Neural-network predictions for known or invented materials

Compound; Symmetry; Functional; Result
CsH2Br3; C2/c, #15; ML-r²SCAN+rVV10 shifted to the HSE06 gap; birefringence at 589 nm 0.218
Sr2SmSbO6; P21/c, #14; ML-r²SCAN; vibrational free energy (200 K) 42.3 meV/atom